Estimated by a model fitted to DFT

| formula | symmetry | system | theory | remark | result |
|---|---|---|---|---|---|
| cubic Sc2O3 | Ia-3 | Ca on Sc's site next to Zr on Sc's site | surrogate HSE06 | shallow levels aren't counted | transition level (−2/0) above Ev 5.43 eV |
| tungstenite (tungsten disulfide) | #194 | Ga_W-Ag_W | ML-predicted HSE06 | shallow levels aren't counted | triple acceptor level (−3/−2) above Ev 0.98 eV |
| hexagonal lanthanum oxide | - | Ni_i-B_La | surrogate HSE06 | shallow levels aren't counted | donor level (0/+1) above Ev 2.86 eV |
| theta-alumina | - | Cl_i-La_Al | estimated HSE06 | shallow levels aren't counted | donor level (0/+1) above Ev 2.41 eV |
| HfO2 (hafnium oxide) | #29 | V_O-W_Hf | ML-estimated HSE06 | shallow levels aren't counted | transition level (−4/−3) above Ev 5.22 eV |
| β-gallium oxide | #12 | Mo_Ga-Li_Ga | ML-predicted HSE06 | shallow levels aren't counted | double donor level (+1/+2) above Ev 0.79 eV |
| β-Si3N4 | P63/m | Hf on Si's site next to Lu on Si's site | surrogate HSE06 | shallow levels aren't counted | acceptor level (−1/0) above Ev 0.98 eV |
| quartz (silica) | #154 | Cu_i-Ag_Si | ML-predicted HSE06 | shallow levels aren't counted | acceptor level (−1/0) above Ev 2.64 eV |
| molybdenite (molybdenum disulfide) | #194 | K_i-Mg_Mo | ML-estimated HSE06 | shallow levels aren't counted | acceptor level (−1/0) above Ev 0.19 eV |
| wurtzite gallium nitride | - | Cu_i-V_N | ML-predicted HSE06 | shallow levels aren't counted | double donor level (+1/+2) above Ev 2.26 eV |
| rhombohedral lanthanum aluminate | - | Ca_Al-Ba_Al | surrogate HSE06 | shallow levels aren't counted | acceptor level (−1/0) above Ev 1.25 eV |
| 4H-silicon carbide | - | C_Si-Ag_C | surrogate HSE06 | shallow levels aren't counted | triple acceptor level (−3/−2) above Ev 2.96 eV |
| ordered Hf0.5Zr0.5O2 | #7 | H_i-Sc_Zr, modeled as an ordered alloy | surrogate HSE06 | shallow levels aren't counted | donor level (0/+1) above Ev 0.53 eV |
| HfSiO4 | I41/amd | Sn on Hf's site next to Ti on Hf's site | ML-HSE06 | shallow levels aren't counted | transition level (−4/−3) above Ev 6.96 eV |
| bixbyite indium oxide | - | Li_i-Br_O | ML-predicted HSE06 | shallow levels aren't counted | transition level (+2/+4) above Ev 0.1 eV |
| wurtzite aluminum nitride | #186 | Na_i-Ca_Al | surrogate HSE06 | shallow levels aren't counted | double donor level (+1/+2) above Ev 0.06 eV |
| germanium-I | - | Mn_i-N_Ge | surrogate HSE06 | shallow levels aren't counted | donor level (0/+1) above Ev 0.27 eV |
| monoclinic zirconia | - | O_i-Sc_Zr | estimated HSE06 | shallow levels aren't counted | donor level (0/+1) above Ev 1.28 eV |